# Neural-network predictions for possibly hypothetical materials

Formula	Method	Remark	Barrier height ΦBn [eV]
monolayer ZrNCl on Cu(100)	ML-r2SCAN+rVV10 with HSE06 band edges	this method failed a lab check	0.12
monolayer SnO/IrO2(110) interface	ML-r2SCAN+rVV10 with HSE06 band edges	this method failed a lab check	2.24
monolayer BiOBr/Y(0001) interface	ML-r2SCAN+rVV10 with HSE06 band edges	this method failed a lab check	-0.71
monolayer GaSe/ZrSiTe interface	ML-r2SCAN+rVV10 with HSE06 band edges	this method failed a lab check	1.56